formula	method	remark	barrier height Φ_Bp [eV]
hexagonal NdGa₂ (10-12)/orthorhombic SrHfO₃ (001), coincidence cell 4	ML-r2SCAN+rVV10 with HSE06 band edges	this method failed a lab check; 4f levels left out	4.45
cubic ZrRu (100)/cubic BP (110)	ML-r2SCAN+rVV10 with HSE06 band edges	this method failed a lab check	0.77